Er3ZnSiAg5Te10; ML-estimated lattice part of the thermal conductivity; 1.0 W/(m K)

monoclinic P0.06Mo0.94SeO6 (C2/c); ML-estimated low-frequency dielectric constant; 12.5